# Machine-learning estimates for known or invented materials (not calculations)

When Nb3B4(001) deposited on Mo5Ge3(100) is calculated with ML-r2SCAN+rVV10 (remark: this method failed a lab check), the work of interfacial separation is 3.92 J/m2.

We ran an ML model of the study of a defect (r2SCAN+rVV10, against HSE06's band edges) on tellurium at an interstitial site in BiIn3S4 (space group Cc) (remark: further charges may be stable) and found that its ΔH_f of the defect at E_F = E_VBM + E_g/2 in its most favorable growth limit is 1.26 eV.

We ran ML-r2SCAN with HSE06 band edges on a NbNi3/AlGaAs2(001) Schottky contact (remark: this method failed a lab check) and found that its n-type SBH is 0.95 eV.

We ran ML-r2SCAN on ordered Zr0.5Ti0.5CuO3 (space group P1) (300 K) and found that its κ_L (isotopically pure) is 4.2 W/mK.